Predictions of a model fitted to DFT (not simulated directly):

Q: What does ML-r²SCAN+rVV10 give for Rh₂In₃Sb in I4̄m2?
A: The transverse sound velocity is 2.01 km s⁻¹.

Task: estimate the ML-r2SCAN result for YPd₇As₂ in I4/mmm.
Answer: transverse sound velocity 1.97 km s⁻¹

Q: What does ML-r2SCAN give for TiVN2 in C2/c?
A: The transverse sound velocity is 5.81 km s⁻¹.

Task: estimate the ML-r2SCAN result for ZrCo3C2 in P6/mmm.
Answer: transverse sound velocity 4.10 km s⁻¹

Task: estimate the ML-r2SCAN result for LaPd3O4 in Pm-3n.
Answer: transverse sound velocity 2.48 km s⁻¹

Q: What does ML-r2SCAN give for Ti₂TaZn in P4/mmm?
A: The transverse sound velocity is 2.46 km s⁻¹.

Task: estimate the ML-r2SCAN result for Zn₂SnGeP₄ in I4̄.
Answer: transverse sound velocity 3.35 km s⁻¹

Task: estimate the ML-r2SCAN result for HfIr₇ in Fm3̄m.
Answer: transverse sound velocity 3.16 km s⁻¹

Task: estimate the ML-r2SCAN result for Zr₄Fe₃Tl₁₆ in P4/mmm.
Answer: transverse sound velocity 1.37 km s⁻¹

Task: estimate the ML-r²SCAN+rVV10 result for Sr₂GeN in Pnma.
Answer: transverse sound velocity 2.63 km s⁻¹

Q: What does ML-r2SCAN give for Cs₂Ca₂Be₃Cl₁₂ in P2₁3?
A: The transverse sound velocity is 1.88 km s⁻¹.

Q: What does ML-r2SCAN give for Ti₄Ru₅Si in P4/mmm?
A: The transverse sound velocity is 3.79 km s⁻¹.

Q: What does ML-r2SCAN give for Co13In3 in Fd-3m?
A: The transverse sound velocity is 2.40 km s⁻¹.

Task: estimate the ML-r2SCAN result for InGaMoO₆ in P3̄1c.
Answer: transverse sound velocity 3.54 km s⁻¹

Q: What does ML-r²SCAN+U give for Na₂MnBi₅O₁₅ in P2₁/m?
A: The transverse sound velocity is 2.45 km s⁻¹.

Q: What does ML-r2SCAN give for Ca₅ZrCrPd₁₂Au₅ in R3?
A: The transverse sound velocity is 1.92 km s⁻¹.

Q: What does ML-r2SCAN give for La₅Y₂Mg₃Hg₁₆Ir₃O₅ in P1̄?
A: The transverse sound velocity is 1.44 km s⁻¹.

Q: What does ML-r2SCAN give for BaCoNiGe₂ in I4̄m2?
A: The transverse sound velocity is 2.30 km s⁻¹.

Q: What does ML-r²SCAN+rVV10 give for Ba₂Ca₂P₃ in C2/m?
A: The transverse sound velocity is 2.62 km s⁻¹.

Q: What does ML-r2SCAN give for RbNi₃P₂ in C2/m?
A: The transverse sound velocity is 2.43 km s⁻¹.

Task: estimate the ML-r2SCAN result for Ga₄Al₃ in P6/mmm.
Answer: transverse sound velocity 1.65 km s⁻¹

Q: What does ML-r2SCAN give for Ca₃AgCu₈ in P3m1?
A: The transverse sound velocity is 2.21 km s⁻¹.

Q: What does ML-r2SCAN give for Ca₃Ga₄Zn₄ in I4̄3m?
A: The transverse sound velocity is 2.44 km s⁻¹.

Task: estimate the ML-r2SCAN result for Sc₂Ru₂Al in Immm.
Answer: transverse sound velocity 2.41 km s⁻¹

Q: What does ML-r2SCAN give for Hf₃Si₂C₂S₃N₂ in C2/m?
A: The transverse sound velocity is 3.00 km s⁻¹.

Q: What does ML-r²SCAN+rVV10 give for Ag2Al2SSe3 in C2?
A: The transverse sound velocity is 1.88 km s⁻¹.

Q: What does ML-r2SCAN give for Ca₂MgGe₄Si₃ in P4̄m2?
A: The transverse sound velocity is 2.27 km s⁻¹.

Q: What does ML-r2SCAN give for TaMnRh₂ in P4/mmm?
A: The transverse sound velocity is 2.65 km s⁻¹.

Task: estimate the ML-r2SCAN result for TiNi₄Si₅ in P4/mmm.
Answer: transverse sound velocity 3.68 km s⁻¹

Q: What does ML-r2SCAN give for CaY₄Mg₂Ga₁₈Ir in P6̄m2?
A: The transverse sound velocity is 2.34 km s⁻¹.

Q: What does ML-r2SCAN give for VNiSi₂ in P2₁?
A: The transverse sound velocity is 4.41 km s⁻¹.

Task: estimate the ML-r2SCAN result for Lu2NbBi7O15 in P1.
Answer: transverse sound velocity 1.79 km s⁻¹